# Estimates from a network trained on simulations for known or invented materials

Pd₆Mg₂BP (#2); ML-r2SCAN; formation energy from the elements -0.52 eV/atom
AlHf/a-HfO₂ stack; ML-r2SCAN (remark: a learned potential made the glass; this method failed a lab check); effective work function (EWF) 3.56 eV
Ti3VO8 (P-1); ML-HSE06; high-frequency dielectric constant ε∞ 5.70
junction between MgZnO (Mg content 12.5%) and AlGaN (Al content 75%) (substrate: ZnO(10−10)); ML-HSE06 with spin–orbit coupling (remark: this method failed a lab check); CBO (Al₀.₇₅Ga₀.₂₅N − Mg₀.₁₂₅Zn₀.₈₇₅O) 0.94 eV
(010) PuMnBa₂S₅ surface (#36); ML-r2SCAN+rVV10; VBM depth below vacuum 5.14 eV
ZrY₃Ag₃S₈ (#166); ML-r2SCAN; hole mass 0.69 mₑ
(001) KP₂ surface (#96); ML-RPBE; Ead of C using RPBE 4.34 eV
SbIn2Te3 (Immm), (105) surface; ML-RPBE; E_surf 0.06 J/m^2
W₂EuKO₈ (#2); ML-r2SCAN (remark: without LO-TO splitting); highest optical phonon frequency at Γ 953 cm^-1
CaGe₂/F-terminated diamond (100) Schottky junction; ML-r2SCAN; specific interface energy γi -3.83 J/m^2
Al₉Lu₂Sr (#166); ML-r2SCAN; estimated band gap 0.00 eV
Co2H (I4/mcm), Co migration by the vacancy mechanism, path: the easiest; ML-r2SCAN on a learned potential's paths; migration energy 1.19 eV
Pd₅La₁₂Si (#182); ML-r2SCAN; formation energy from the elements -0.55 eV/atom
Co₂Re₂ZrAg (#12); ML-r2SCAN; bulk elastic modulus 194 GPa
TiSc₂CaO₆ (#146), Tb_{Ca}; ML-r2SCAN with HSE06 band edges (remark: further charges may be stable; 4f levels left out); (1+/0) thermodynamic transition level above the valence band edge 4.13 eV
MoAlNbMg₃LiN₇ (#7); ML-r2SCAN; static relative permittivity 11.6
GaGe₂/AlN (0001) Schottky junction; ML-r2SCAN with HSE06 band edges (remark: this method failed a lab check); n-type SBH 2.20 eV
NaAg7Ga8Se8S8 (P1), (001) surface; an ML model of the study of adsorption in HSE06 (starting from r2SCAN+rVV10's structures); S adsorption energy (HSE06) 0.61 eV
Y2RhIr3 (R-3m), neutral Y vacancy, Y-rich; ML-r2SCAN; formation energy E_f 3.60 eV
Mg₃Ca₄Ra₂Ba₃Si₆O₂₄ (#143); ML-r2SCAN; hole mass 8.0 mₑ
Zn₈Si₄Sn₃PdN₁₆ (#14); ML-r2SCAN+rVV10; CBM effective mass 1.26 mₑ
(110) TaZrB₂ surface (#38); ML-RPBE; ΔE_OH* (RPBE) -1.71 eV
(101) YLa₄OC₄ surface (#12); ML-r2SCAN+rVV10; work function Φ 2.53 eV
AgFe2AlTe4 (P21/c), at 300 K; ML-r2SCAN+rVV10; isotopically pure lattice thermal conductivity 1.30 W/(m·K)
TaLi₇O₆ (#146), Ti_{Ta}, growth conditions giving the lowest defect formation energy; ML-r2SCAN with HSE06 band edges (remark: further charges may be stable); ΔHf (EF = E_VBM + Eg/2) -0.25 eV
NH₄CaF₃ (#33); ML-r2SCAN+rVV10; elastic shear modulus 24.5 GPa
Ti₂HgCaO₆ (#121); ML-r2SCAN (remark: without LO-TO splitting); highest optical phonon frequency at Γ 764 cm^-1
P63mc CdSe(11-20) on P42/mnm FeGa3(001); ML-r2SCAN+rVV10 (remark: this method failed a lab check); ideal work of separation 1.16 J/m^2
(10-11) Sr₂OCN₂ surface (#166); ML-r2SCAN; E_surf 0.66 J/m^2
NaInGe2O6 (C2/c), (11-1) surface; ML-r2SCAN+rVV10; VBM depth below vacuum 6.78 eV
Sn₂TmLaO₅ (#166); ML-r2SCAN+rVV10 (remark: 4f levels left out); estimated band gap 1.80 eV
TiNiSn (110) (F-43m)/Ar (100) (Fm-3m) interface; ML-r2SCAN+rVV10 with HSE06 band edges; VBO (TiNiSn − Ar) 6.41 eV